Predictions of a model fitted to DFT for real and hypothetical materials

Within ML-r2SCAN, quasi-harmonic to first order, Y2Tc3Ag (#166) is found to have an average linear CTE at room temperature (r2SCAN) of 9 ppm/°C.
A (10-1) slab of Ti4CON2 (#10) was studied in ML-DFT (r2SCAN), where its work function Φ equals 2.8 eV.
Within ML-DFT (r2SCAN), Ba2AgGe (#11) is found to have a shear modulus of 12 GPa.
Within ML-r2SCAN+rVV10, C11H12N2O (P-1) is found to have a conduction-band effective mass of 5 m₀.
Cu2InAlTe4 (#82) was studied in ML-r2SCAN+rVV10, quasi-harmonic to first order, where its average linear CTE at room temperature (r2SCAN) equals 8 ppm/°C.
Within ML-r2SCAN+rVV10 with HSE06 band edges, the hexagonal CdSe(11-20)/Sr3Ti2O7(001) heterointerface is found to have an E_v(CdSe) - E_v(Sr3Ti2O7) of 1.0 eV.
Within ML-r2SCAN with HSE06 band edges, an yttrium self-interstitial in LuY3O6 (#5) (remark: further charges may be stable) is found to have an E(0/-) - E_VBM of 5.2 eV.
Within ML-DD-RSH-CAM, Hg on Se's site in MgHg3Se4 (P-43m) (remark: further charges may be stable) is found to have an E(0/-) - E_VBM of 1.4 eV.